Learned estimates of DFT results for possibly hypothetical materials (not first-principles results)

When Hf2LaRh3 (Cmmm, No. 65) is calculated with ML-DFT-r2SCAN, the imaginary part of the interband dielectric function at 0.5 eV is 62. When ScHf12Al3 (P4/mmm, No. 123) is calculated with ML-DFT-r2SCAN, the absorption cross section per unit volume of a small sphere in water from 400 to 700 nm is 14.4 μm²/μm³. We ran ML-DFT-r2SCAN on La3Pt2 (R-3) and found that its Poisson's ratio is 0.414. When Cs2O7 (P-3m1) is calculated with ML-DFT-r2SCAN, the DOS at EF with SOC is 0.439 per eV per atom. When Pb2YUS6 (R3) is calculated with ML-r²SCAN+rVV10 shifted to the HSE06 gap, the refractive index at 589 nm (E ⊥ c) is 2.98. We ran ML-r²SCAN+U and HSE06 on Ba2CuSi2O7 (P-421m) and found that its stiffness coefficient c11 is 162 GPa. When TiV3Se6 (P63/mmc, No. 194) is calculated with ML-DFT-r2SCAN, the magnetic moment is 0.002 Bohr magnetons per atom. When SrCu2Sn2Bi4 (P21/m, No. 11) is calculated with ML-DFT-r2SCAN, the min. plasma freq. is 2.16 eV. When glassy silicon boron aluminum oxide (Si0.58B0.26Al0.16O1.79) is calculated with ML-r²SCAN with HSE06's shift (remark: a learned potential made the glass; this method failed a lab check), the index of refraction (n) for 633 nm light is 1.476. When the NdCd(110) [Pm-3m]/BaF2(111) [Fm-3m] contact is calculated with ML-r²SCAN+rVV10 with HSE06 band edges (remark: this method failed a lab check; 4f levels left out), the EF − Ev at the interface is 7.15 eV. When Nb2Zn (I4/mmm, No. 139) is calculated with ML-DFT-r2SCAN, the predicted SOC-corrected band gap is 0.00 eV. We ran ML-r²SCAN+U on FeO(OHg) (Pmn21, No. 31) (at 300 kelvin) and found that its percentage contribution of tunneling to thermal conductivity is 6.2.